Formula	Method	Remark	Interface separation energy [J m-2]
hexagonal Hf5Al3N (10-10) grown on bcc Mo (100)	ML-r²SCAN+rVV10	this method failed a lab check	4.33
cubic AlAs (110) grown on rhombohedral SrNiF6 (11-20)	ML-r²SCAN+rVV10	this method failed a lab check	2.45
rock-salt KF (100) grown on CsCl-type TbZn (111)	ML-r²SCAN+rVV10	this method failed a lab check	0.78
orthorhombic Pd3S (001) grown on orthorhombic InGaN2 (010) [wurtzite (10-10)]	ML-r²SCAN+rVV10	this method failed a lab check	2.14
hexagonal Zr5Ge3 (10-10) grown on Al6O (0001) [R-3m]	ML-r²SCAN+rVV10	this method failed a lab check	3.08
P-3m1 HfSe2(0001) on I4/mmm CaO2(001)	ML-r²SCAN+rVV10	this method failed a lab check	0.32
cubic ZnGa2O4 (110) grown on cubic TiNiSn (110)	ML-r²SCAN+rVV10	this method failed a lab check	2.56
cubic LaPd3 (111) grown on orthorhombic ScAlN2 (010) [wurtzite (10-10)], fit 2	ML-r²SCAN+rVV10	this method failed a lab check	2.05
hexagonal Nd (0001) grown on orthorhombic CsS (101), fit 3	ML-r²SCAN+rVV10	this method failed a lab check	1.34
hexagonal SrAgP (0001) grown on cubic GaAs (110)	ML-r²SCAN+rVV10	this method failed a lab check	0.75
rock-salt TbAs (100) grown on scheelite-type HfGeO4 (001)	ML-r²SCAN+rVV10	this method failed a lab check	0.94
Pm-3n W(111) on P21 Te2O5(100)	ML-r²SCAN+rVV10	this method failed a lab check	4.71
fcc Pt (100) grown on cubic InP (111)A, fit 4	ML-r²SCAN+rVV10	this method failed a lab check	3.61
Pbcn Mo2C(010) on P-1 HfZrO4(110) [baddeleyite (110)]	ML-r²SCAN+rVV10	this method failed a lab check	2.32
trigonal SnS2 (0001) grown on α2-Ti3Al (0001)	ML-r²SCAN+rVV10	this method failed a lab check	3.66
cubic Ge (110) grown on cubic Pd16S7 (110)	ML-r²SCAN+rVV10	this method failed a lab check	2.50
cubic LaMg2 (110) grown on orthorhombic InPO4 (010)	ML-r²SCAN+rVV10	this method failed a lab check	3.15
I4/mmm Na4OI2(001) on P63/mmc Ru(10-10)	ML-r²SCAN+rVV10	this method failed a lab check	0.96
Fm-3m LaTe(100) on I41/amd Mo2N(100)	ML-r²SCAN+rVV10	this method failed a lab check	1.72
trigonal HfS2 (0001) grown on cubic CaTe (100)	ML-r²SCAN+rVV10	this method failed a lab check	0.30
cubic CsPbF3 (110) grown on SiO2 (001) [P4_32_12]	ML-r²SCAN+rVV10	this method failed a lab check	1.68
P4/mmm TiAl(001) on I4/mmm K2UO4(001)	ML-r²SCAN+rVV10	this method failed a lab check	1.89
hexagonal AlN (10-10) grown on monoclinic Ni3Sn4 (100)	ML-r²SCAN+rVV10	this method failed a lab check	2.30
rock-salt KH (100) grown on orthorhombic BaNb2O6 (021)	ML-r²SCAN+rVV10	this method failed a lab check	0.55
cubic La (100) grown on CaFe2O4-type SrY2O4 (101), fit 2	ML-r²SCAN+rVV10	this method failed a lab check	1.26
hexagonal Hf (0001) grown on tetragonal BaSe3 (100)	ML-r²SCAN+rVV10	this method failed a lab check	3.50
orthorhombic AlInN2 (100) [wurtzite (11-20)] grown on trigonal La2O2S (01-11)	ML-r²SCAN+rVV10	this method failed a lab check	1.64
cubic CoGa (110) grown on rock-salt TmP (100)	ML-r²SCAN+rVV10	this method failed a lab check	1.77
Fm-3m Ir(110) on I41/amd MoB(001)	ML-r²SCAN+rVV10	this method failed a lab check	5.30
InSe (0001) [P6_3/mmc] grown on rhombohedral RbHoSe2 (0001)	ML-r²SCAN+rVV10	this method failed a lab check	0.24
cubic Ca3SnO (100) grown on orthorhombic Sb2S3 (101)	ML-r²SCAN+rVV10	this method failed a lab check	1.40
cubic SrN2O6 (100) grown on tetragonal Cu2ZnSnSe4 (001)	ML-r²SCAN+rVV10	this method failed a lab check	0.22